{"formula": "InFe2O4Br", "sg": "P4/mmm", "case": "at 300 K", "xc": "ML-r2SCAN", "median heat-carrier lifetime [ps]": 14}
{"formula": "NdTl3O6", "sg": "C2/c", "case": "at 300 K", "xc": "ML-r2SCAN", "median heat-carrier lifetime [ps]": 15}
{"formula": "Mg4CuO5", "sg": "C2/m", "case": "at 300 K", "xc": "ML-r²SCAN+U", "median heat-carrier lifetime [ps]": 12}
{"formula": "CsTlCl2", "sg": "R-3m", "case": "at 300 K", "xc": "ML-r²SCAN+rVV10", "median heat-carrier lifetime [ps]": 3.9}
{"formula": "Sr2AlSiSb", "sg": "P21/m", "case": "at 300 K", "xc": "ML-r²SCAN+rVV10", "median heat-carrier lifetime [ps]": 10}
{"formula": "NaLiGeF7", "sg": "Pmn21", "case": "at 300 K", "xc": "ML-r2SCAN", "median heat-carrier lifetime [ps]": 2.6}
{"formula": "CaMg18Zr3GeSe26", "sg": "P-1", "case": "at 300 K", "xc": "ML-r2SCAN", "median heat-carrier lifetime [ps]": 7}
{"formula": "In21Bi7PbO44", "sg": "P3m1", "case": "at 300 K", "xc": "ML-r2SCAN", "median heat-carrier lifetime [ps]": 16}
{"formula": "Cs2Se", "sg": "Fm-3m", "case": "at 300 K", "xc": "ML-r²SCAN+rVV10", "median heat-carrier lifetime [ps]": 8}
{"formula": "LaBa3As3", "sg": "R-3", "case": "at 300 K", "xc": "ML-r²SCAN+rVV10", "median heat-carrier lifetime [ps]": 13}
{"formula": "In2Po3", "sg": "Pmna", "case": "at 300 K", "xc": "ML-r²SCAN+rVV10", "median heat-carrier lifetime [ps]": 21}
{"formula": "Cu5Sb6P4Ir5O40", "sg": "Cmmm", "case": "at 300 K", "xc": "ML-r2SCAN", "median heat-carrier lifetime [ps]": 13}
{"formula": "SnSi2As4", "sg": "I-42m", "case": "at 300 K", "xc": "ML-r2SCAN", "median heat-carrier lifetime [ps]": 33}
{"formula": "K2MnNb6F18", "sg": "R-3", "case": "at 300 K", "xc": "ML-r²SCAN+U", "median heat-carrier lifetime [ps]": 5}
{"formula": "ordered ZnGeAs0.5P1.5", "sg": "C2", "case": "at 300 K", "xc": "ML-r²SCAN+rVV10", "median heat-carrier lifetime [ps]": 111}
{"formula": "Rh2(TeO3)F2", "sg": "Pnma", "case": "at 300 K", "xc": "ML-r²SCAN+U", "median heat-carrier lifetime [ps]": 18}